F-43m TiCoSb(110) on Fd-3m Ge(100) was studied in ML-r2SCAN+rVV10 with HSE06 band edges, where its valence band offset ΔE_v (positive if lower in Ge) equals -0.71 eV.
Pt3ZrO8 (P2/m) was studied in ML-DFT-r2SCAN, where its predicted energy gap equals 0.73 eV.
FeNiPtZn (I-4m2, #119) was studied in ML-DFT-r2SCAN, where its bulk elastic modulus equals 193 GPa.
Within ML-DFT-r2SCAN, HTa3O3 (Pm-3m, #221) is found to have a G-modulus of 151 GPa.
Within ML-DFT-r2SCAN, α-Ga2O3 (0001) covered by NbO is found to have an interfacial energy per unit area (γ_int) of -2.50 J m-2.
Within ML-DFT-r2SCAN, the (001) surface of SrCd3Zn12Te16 (I-4m2) is found to have a surface formation energy of 0.39 J m-2.
a Si1−xGex (x = 0.375)/InxGa1−xAs (x = 0.125) heterostructure, coherently strained to (001)-oriented GaP was studied in ML-HSE06 with spin–orbit coupling (remark: this method failed a lab check), where its conduction band offset ΔE_c (positive if lower in Si0.625Ge0.375) equals 0.20 eV.
Interstitial As (As_i) in KSr7As3Te3 (R3, #146) was studied in ML-r2SCAN+rVV10 with HSE06 band edges (remark: further charges may be stable), where its (+1/0) CTL above the VBM equals 0.75 eV.
Within ML-r2SCAN+rVV10, P42/mnm MnO2(101) on F-43m GaP(110) (remark: this method failed a lab check) is found to have a work of separation per unit area of 1.34 J m-2.
Within ML-r2SCAN+rVV10, Ba3Bi8Te4Pd6Au2 (P-4m2, #115) is found to have a bulk elastic modulus of 71 GPa.
Cu3Au(111) on CaMoO4(112) (scheelite structure) was studied in ML-r2SCAN+rVV10 with HSE06 band edges, where its Schottky barrier to the conduction band equals 0.84 eV.
the (110) LaMoN3 surface (C2/c, #15) was studied in ML-DFT-r2SCAN, where its ionization energy equals 4.99 eV.
Within ML-DFT-r2SCAN, the (001) surface of AgRa3Ti5P3O21 (Cmc21) is found to have a surface formation energy of 0.78 J m-2.
Within ML-DFT-r2SCAN, CeMgZr3N6 (P21/m) is found to have an electronic part of the relative permittivity at the r²SCAN level of 10.6.
Within ML-DFT-r2SCAN, Ge (110) covered by ScNi2Ga is found to have an interfacial energy per unit area (γ_int) of 0.10 J m-2.
Cr on Cd's site in Cd4TeSe3 (Pmm2) (in the growth that favours it most) was studied in ML-r2SCAN+rVV10 with HSE06 band edges (remark: further charges may be stable), where its midgap formation energy equals 0.97 eV.